| Crystal | Space group | Functional | max. phononic bandgap width [cm-1] |
|---|---|---|---|
| Ca2FO9ScSi2Ti | P1 | ML-r2SCAN | 126 |
| Ag2MgSnSe4 | I-42m | ML-r2SCAN+rVV10 | 41 |